Machine-learning estimates, not calculations

* wurtzite beryllium oxide (space group P6$_{3}$mc), F–W complex (FO–WBe): surrogate hybrid DFT (HSE06) binding energy (energy cost of separating the pair) for F$_{\mathrm{O}}^{•}$ + W$_{\mathrm{Be}}^{•••}$ → (F$_{\mathrm{O}}$-W$_{\mathrm{Be}}$)$^{••••}$ -2.07 eV
* θ-alumina (space group C2/m), Ge–Li complex (Ge$_{\mathrm{Al}}$–Li$_{\mathrm{i}}$): ML-estimated hybrid DFT (HSE06) binding energy (energy cost of separating the pair) for neutral pair from neutral constituents 2.75 eV
* silicon, C–Cr complex (C$_{\mathrm{i}}$–Cr$_{\mathrm{i}}$): ML-predicted hybrid DFT (HSE06) (remark: shallow levels aren't counted) (0/+) donor level below the conduction band 0.89 eV
* ZrSiO4 (space group I41/amd), vanadium migration by the interstitial mechanism, zircon-type, charge +2: ML-predicted hybrid DFT (HSE06) migration barrier 0.92 eV
* anatase titanium dioxide, B–I complex (BTi–IO): surrogate hybrid DFT (HSE06) binding energy (energy cost of separating the pair) for Fermi energy at mid-gap 1.4 eV
* tetragonal rutile tin dioxide, Ni–Sb complex (NiSn–SbSn): ML-estimated hybrid DFT (HSE06) binding energy (energy cost of separating the pair) for Ni$_{\mathrm{Sn}}^{×}$ + Sb$_{\mathrm{Sn}}^{•}$ → (Ni$_{\mathrm{Sn}}$-Sb$_{\mathrm{Sn}}$)$^{•}$ 0.08 eV
* gallium nitride, Br–Sn complex (BrN–SnGa): ML-predicted hybrid DFT (HSE06) (remark: shallow levels aren't counted) (+/3+) transition level below the conduction band 1.04 eV
* germanium, Bi$_{\mathrm{i}}$ migration, q = 0: estimated hybrid DFT (HSE06) migration barrier 1.29 eV
* IGZO (space group P2/m), Ag–Mg complex (AgGa–MgIn), atomically ordered alloy: ML-predicted hybrid DFT (HSE06) binding energy (energy cost of separating the pair) for Fermi energy at the conduction band edge -0.58 eV
* alpha-quartz silica (space group P3$_{2}$21), Br–Ca complex (BrO–CaSi): estimated hybrid DFT (HSE06) binding energy (energy cost of separating the pair) for Br$_{\mathrm{O}}$′ + Ca$_{\mathrm{Si}}$′′ → (Br$_{\mathrm{O}}$-Ca$_{\mathrm{Si}}$)′′′ -0.04 eV
* cadmium telluride, Nb$_{\mathrm{i}}$ migration, q = +5: ML-DFT (r2SCAN) migration barrier 1.55 eV
* zinc-blende SiGe, Au–C complex (AuSi–CSi), atomically ordered alloy: ML-estimated hybrid DFT (HSE06) binding energy (energy cost of separating the pair) for Fermi energy at mid-gap 0.23 eV